Surrogate-model predictions

Q: What does ML-r2SCAN+rVV10 give for a film of ScSi(010) [Cmcm] on TaSe₃(102̄) [P2₁/m]?
A: The W_sep is 1.64 J/m^2.

Q: What does ML-r2SCAN+rVV10 give for a film of TiB(101) [Pnma] on KErTe₂(0001) [R3̄m] (remark: this method failed a lab check: work of separation)?
A: The W_sep is 1.04 J/m^2.

Task: estimate the ML-r2SCAN+rVV10 result for P42/nmc ZrO2(100) on Pm-3m K3OI(100).
Answer: W_sep 1.55 J/m^2

Task: estimate the ML-r2SCAN+rVV10 result for I4/mmm Ca4Bi2O(001) on P4/mmm K2PtCl4(001).
Answer: W_sep 0.36 J/m^2

Task: estimate the ML-r2SCAN+rVV10 result for a film of PrMg₂(111) [Fd3̄m] on Au(111) [Fm3̄m].
Answer: W_sep 2.75 J/m^2

Q: What does ML-r2SCAN+rVV10 give for a film of LiGa(111) [Fd3̄m] on Ti₆O(0001) [P3̄1c]?
A: The W_sep is 2.12 J/m^2.

Task: estimate the ML-r2SCAN+rVV10 result for P-6m2 TaN(10-11) on P63/mcm Ti5Si3(10-10).
Answer: W_sep 4.31 J/m^2

Task: estimate the ML-r2SCAN+rVV10 result for a film of BaPd(010) [Cmcm] on Rb₂ZnCl₄(010) [Pnma] (remark: this method failed a lab check: work of separation).
Answer: W_sep 0.23 J/m^2